ScNi2Ga on β-Ga2O3(-201) by ML-DFT-r2SCAN => interfacial energy -1.67 J/m²